Properties predicted by machine learning (not simulated directly):

When the (100) Mg₂IrB₂ surface [P4/mbm, No. 127] is calculated with ML-r²SCAN, the work function is 3.7 eV. When V_{Bi} migration in bismuth telluride [R-3c, No. 167] (ion charge: 3, path: the easiest) is calculated with ML-HSE06 on a learned potential's paths, the migration barrier is 1.2 eV. When Cs₃RbCu₂Bi₂ [Pm, No. 6] is calculated with ML-r2SCAN+rVV10, the hole mass is 2.2 m_e. We ran ML-r2SCAN+rVV10 on Rb₂CeBr₂Cl₄ [I4/mmm, No. 139] and found that its mean electron mass is 38 m_e.